Properties predicted by machine learning (not first-principles results):

Calculations on amorphous Sb62Zn18Mg16Si4 oxide with ML-r2SCAN+rVV10 (remark: a learned potential made the glass) yield a ρ of 5.52 g/cm3. With ML-r2SCAN+rVV10, we obtain for amorphous 86.4HfO2-13.6Sc2O3 (mol%) (remark: a learned potential made the glass) a formation energy E_f of -3.76 eV atom⁻¹. Calculations on FeGaPuNa5O9 (P21/m) with ML-r2SCAN+U and HSE06 yield an ion-clamped dielectric constant of 3.84. With ML-r²SCAN, we obtain for the (101) surface of Ru2Zn3 intermetallic (I4/mmm) a work function φ of 4.38 eV.